Provenance: each value below was estimated by a machine-learned model emulating the named method, and none was calculated or measured. Some random noise has been added.

With estimated HSE06, the binding energy (cost of moving the two defects far apart, all species neutral) for a complex of the Ni_i defect and the S-on-As substitution at nearest-neighbour separation in zinc-blende AlAs is 0.27 eV.
Property: dopant segregation energy (positive if the dopant prefers the semiconductor interior to every interface site); system: the Ru interstitial in the interfacial region of ScIr (relaxed from COD 1537629)/Si(110) (remark: an idealized interface); estimated r2SCAN value: -2.2 eV.
For cubic BN containing the Zn interstitial and an extra vanadium atom between lattice sites as nearest neighbours, the pair binding energy (energy of the isolated neutral defects minus that of the neutral pair) at the estimated HSE06 level of theory is 2.75 eV.
The table lists the estimated r2SCAN segregation energy (dopant energy at the best interface site minus that inside the semiconductor) for Ni at an interstitial site at the plane of contact between Lu5Si3 (relaxed from COD 7222809) and Si(001) (remark: an idealized interface) as -2.0 eV.
The estimated HSE06 value of the binding energy for an extra Fe atom on the monolayer directly beside a single Mo adatom in monolayer WSe2 (remark: all defects neutral) is 0.04 eV.
Question: For Si containing Co at an interstitial site attached to a vacancy whose nearest neighbours include two N (remark: all defects neutral), what is the interstitial-to-cluster binding energy in estimated HSE06? Answer: 2.04 eV.
Modelling AgMg(110) on orthorhombic perovskite-type LaScO3(100) with C at an areal density of 5.5 nm^-2 where the two meet (remark: not checked against measurements) with estimated r2SCAN, one finds that the relaxed work of separation (cost per unit area of detaching the film, with the impurity on the more favourable face) is 1.0 J/m².
In the case of Be on a host lattice site at the boundary between SiGe(001) and a film of YAs (remark: an idealized interface), the segregation energy (best interface site versus semiconductor bulk, negative values favour pile-up) from estimated r2SCAN is -2.1 eV.
For the Sc interstitial adjacent to substitutional B on the Si site in SiGe, ordered as zinc blende (the real alloy is random), we find the estimated HSE06 neutral complex binding energy to be 1.64 eV.
The defect-pair binding energy (all species neutral, positive for attraction) for Ag on the Ti sublattice directly beside a single Ru interstitial in SrTiO3, according to estimated HSE06, is about 3.6 eV.
For the F_i defect at the ScGe/Si(001) interface (remark: an idealized interface), we find the estimated r2SCAN segregation energy (negative when the best interface site is more stable than a site inside the semiconductor) to be -3.00 eV.
If estimated r2SCAN is used for the interface between Bi(0001) and anti-rutile-type Ti2N(111) containing F at a dose of 1.0e15 cm^-2 (remark: not checked against measurements), the resulting work of separation after relaxation is 0.01 J/m².
Next is the nearest-neighbour configuration of Al at an interstitial site and Zn occupying one Si site in SiGe, ordered as zinc blende (the real alloy is random), where estimated HSE06 puts the pair binding energy (energy of the isolated neutral defects minus that of the neutral pair) at 2.2 eV.
Entry for Y3Si5 (AlB2 type with ordered vacancies) on Ge(110) with the W interstitial at the interface (remark: an idealized interface): estimated r2SCAN bulk-to-interface segregation energy = -3.3 eV.
Within estimated r2SCAN, the interface segregation energy (lowest-energy interface site minus semiconductor bulk site) for a single W interstitial at the buried interface of Sr-covered Si(001) (remark: an idealized interface) comes to about -1.7 eV.
If you need the impurity-modified work of separation for Au(111) on SrMoO4(001) (scheelite structure) with 1.3e15 atoms/cm² of B trapped beneath the film (remark: not checked against measurements), estimated r2SCAN gives 0.6 J/m².
The estimated r2SCAN number for the solute segregation energy (energy with the dopant at its preferred interface site less that with it in the semiconductor) of the Al/Ge(111) interface with a single C interstitial (remark: an idealized interface) is -2.9 eV.
